# A fitted model's guesses

AgIn2Te4 (silver indium telluride) (I-4); ML-r2SCAN+rVV10; intraband plasma frequency 2.56 eV
YZr3Sc10Pd6 (Cmc21); ML-DFT (r2SCAN); intraband plasma frequency 1.74 eV
ThZn4 intermetallic (I4/mmm); ML-DFT (r2SCAN); intraband plasma frequency 5.16 eV
La2Pt2Hf3 (C2/m); ML-DFT (r2SCAN); intraband plasma frequency 2.78 eV
Al2NbGa intermetallic (P4/mmm); ML-DFT (r2SCAN); intraband plasma frequency 3.97 eV
TiCo2Cu intermetallic (P4/mmm); ML-DFT (r2SCAN); intraband plasma frequency 3.45 eV
Zr5InGe5 (zirconium indium germanide) (Cmcm); ML-DFT (r2SCAN); intraband plasma frequency 2.65 eV
Sr3Pt2Au (Cmmm); ML-DFT (r2SCAN); intraband plasma frequency 4.36 eV
MnFeCoGa intermetallic (Pmmm); ML-DFT (r2SCAN); intraband plasma frequency 4.26 eV
Mg2Ag8Al (Immm); ML-DFT (r2SCAN); intraband plasma frequency 6.68 eV
C1 O2 Ta1 V1 (C2/c); ML-r2SCAN+rVV10; intraband plasma frequency 1.91 eV
Mg2HfN2 (P63mc); ML-DFT (r2SCAN); intraband plasma frequency 3.59 eV
Mg2Ga7Co4Rh6 (Cmm2); ML-DFT (r2SCAN); intraband plasma frequency 3.20 eV
Ti2FeRh5 intermetallic (Pbam); ML-DFT (r2SCAN); intraband plasma frequency 3.78 eV
HfTi2Ta (P4/mmm); ML-DFT (r2SCAN); intraband plasma frequency 3.75 eV
ScZrMn4In2 intermetallic (P-6m2); ML-DFT (r2SCAN); intraband plasma frequency 2.18 eV